Surrogate-model predictions for possibly hypothetical materials:

| Crystal | Symmetry | Theory | Electron effective mass m* [m_e] |
|---|---|---|---|
| Na2W3O2F14 | P21/c | ML-r2SCAN+U | 26.7 |
| SrVO3F | P21/m | ML-r2SCAN | 4.2 |
| trigonal Ce2GeCl2 | P-3m1, trigonal | ML-r2SCAN+rVV10 | 0.57 |
| monoclinic BaAgCuSe2 | C2, monoclinic | ML-r2SCAN+rVV10 | 0.35 |
| monoclinic Ba2ScSbO6 | Cm, monoclinic | ML-r2SCAN+U | 0.53 |
| tetragonal Sc5GaS12 | I4mm, tetragonal | ML-r2SCAN+rVV10 | 0.60 |
| rhombohedral Na2CaVCl6 | R3, rhombohedral | ML-r2SCAN+U+rVV10 | 11.4 |
| trigonal RaMn3PtSO9 | P-31c, trigonal | ML-r2SCAN+U | 3.9 |
| NaAg2PO4 | I-42m | ML-r2SCAN | 0.42 |
| monoclinic Rb2PuBr4I2 | C2/m, monoclinic | ML-r2SCAN+rVV10 | 13.8 |
| triclinic C11H10Cu2Br2N2S | P-1, triclinic | ML-r2SCAN+rVV10 | 6.0 |
| monoclinic KNi2CoO6 | C2/m, monoclinic | ML-r2SCAN+U | 3.7 |
| Na2NbI4Br2 | Cm | ML-r2SCAN+rVV10 | 2.64 |
| monoclinic C4H16Mn2N2O14P2 | P2_1/c, monoclinic | ML-r2SCAN+U+rVV10 | 11.2 |
| monoclinic Si2H4N4O3S | P2_1/c, monoclinic | ML-r2SCAN+rVV10 | 1.10 |
| cubic Fr2NaBiI6 | Fm-3m, cubic | ML-r2SCAN+rVV10 | 0.42 |
| Na8Si7O18 | R-3m | ML-r2SCAN | 0.51 |
| C13H18BrNO2 | P-1 | ML-r2SCAN+rVV10 | 7.3 |
| monoclinic K3Co2Ag3Br10 | C2/m, monoclinic | ML-r2SCAN+U+rVV10 | 18.1 |
| monoclinic ZrP26H30N6O16 | C2, monoclinic | ML-r2SCAN+rVV10 | 7.5 |
| monoclinic SrMo2O4(AsO4)2 | P2_1/c, monoclinic | ML-r2SCAN | 6.0 |
| BaNiAl4O8 | P-31m | ML-r2SCAN+U | 13.5 |
| orthorhombic Li5MgSbSe2 | Imm2, orthorhombic | ML-r2SCAN+rVV10 | 0.38 |
| orthorhombic Ag2HgIBr3 | Pnma, orthorhombic | ML-r2SCAN+rVV10 | 0.32 |
| hexagonal Sr5Nb3O12F | P6_3/m, hexagonal | ML-r2SCAN+rVV10 | 3.4 |
| triclinic NaLi2NpBr8 | P-1, triclinic | ML-r2SCAN+rVV10 | 7.6 |
| MnHAsO3 | P-31m | ML-r2SCAN+U | 1.37 |
| rhombohedral Ba3SnTiTe6 | R-3c, rhombohedral | ML-r2SCAN+rVV10 | 2.63 |
| spinel Li2MgMn3O8 | - | ML-r2SCAN+U | 1.65 |
| triclinic NaMg2(HPO4)(PO4) | P-1, triclinic | ML-r2SCAN+U | 0.48 |
| Ga2Si2O7 | P21/c | ML-r2SCAN, without spin-orbit coupling, over all directions | 0.42 |
| Cs2NaPu3Ni6As4O28 | R-3m | ML-r2SCAN+U | 10.8 |